# A fitted model's guesses for real and hypothetical materials (not simulated directly)

ML-r2SCAN+rVV10 run on KSe4Si2 (#148) finished: bulk modulus = 18 GPa
ML-DFT-r2SCAN run on CaInZn10 (#47) finished: formation energy = -0.1 eV/atom
ML-r2SCAN+rVV10 run on amorphous ZrO2-SiO2-Al2O3-TiO2 (26.5 mol% SiO2, 11 mol% TiO2 and 10.5 mol% Al2O3, balance ZrO2) (remark: a learned potential made the glass) finished: density = 4.1 g/cm³
ML-DFT-HSE06 run on F6KRhSr (#216) finished: estimated band gap = 4.5 eV
ML-DFT-r2SCAN run on KCuSc2S4 (R3m), (10-17) surface finished: ionization potential = 4.3 eV
ML-r2SCAN with HSE06 band edges run on BeZnGe₂As₄ (I4̄), Nd substitutional on Ge, in the growth environment that most promotes this defect (remark: further charges may be stable) finished: formation energy with Fermi level in mid gap = 2.6 eV
ML-DFT-HSE06 run on calcium magnesium silicide (CaMgSi) (#62), Fe substituting for Si (Fe_Si) (remark: further charges may be stable) finished: transition level above valence band (+1/0) = 0.0 eV
ML-r2SCAN+rVV10 run on NSn2Zr(001) surface (#129) finished: work function = 4.6 eV